{"compound": "Cmce Ba5Sb4(100) on Pm-3m BaSnO3(100)", "method": "ML-r2SCAN+rVV10", "remark": "this method failed a lab check", "ideal work of separation (W_sep) [J m⁻²]": 1.66}